ML estimates for known or invented materials (not calculations).

ML-r2SCAN+rVV10 with HSE06 band edges predicts that a monoclinic MoO<sub>2</sub>(010)/Ag<sub>2</sub>BaSnS<sub>4</sub>(001) Schottky contact (remark: this method failed a lab check) has a φ<sub>Bn</sub> of 1.00 eV. ML-r2SCAN+rVV10 with HSE06 band edges predicts that a ThIr<sub>5</sub>(0001)/cubic CdS(100) Schottky contact, fit 2 (remark: this method failed a lab check) has a φ<sub>Bn</sub> of 0.58 eV. ML-r2SCAN+rVV10 with HSE06 band edges gives Pnma PtGe(011) on P63/mmc InSe(0001) (remark: this method failed a lab check) a φ<sub>Bn</sub> of -0.10 eV. ML-r2SCAN+rVV10 with HSE06 band edges predicts that a Ti(10-11)/Li<sub>3</sub>P(0001) Schottky contact (remark: this method failed a lab check) has a φ<sub>Bn</sub> of -0.26 eV.